Crystal & Space group & Case & Functional & Remark & Result \\
\hline
monoclinic Ir6 O8 S1 & C2/m & (100) slab & ML-r2SCAN & - & γ_surf 0.88 J/m² \\
monoclinic barium gold fluoride Ba2AuF7 & P2_1/c & - & ML-r2SCAN & - & εs 8.1 \\
In(101) on SnO2-ended BaSnO3(001) (cubic perovskite structure) & - & - & ML-r2SCAN+rVV10 & this method failed a lab check & work of separation (WoS) 1.21 J/m² \\
B dissolved in Co (hcp) at 750 K & - & - & ML-r2SCAN & - & free energy of grain boundary segregation -1.28 eV \\
Nb3SiS6 (2L) & - & - & ML-r2SCAN+rVV10 & this method failed a lab check & interlayer separation energy 0.365 J/m² \\
monoclinic In1 Na1 Nb3 Se4 Te2 & C2/m & - & ML-r2SCAN+rVV10 & - & intraband plasma frequency 1.83 eV \\
R-3m NaRhO2(0001) on R-3m Bi(0001) & - & - & ML-r2SCAN+rVV10 & this method failed a lab check & work of interfacial separation 0.61 J/m² \\
orthorhombic yttrium hafnium phosphide Y4HfP3 & Pmmm & - & ML-r2SCAN & - & intraband plasma frequency 2.60 eV \\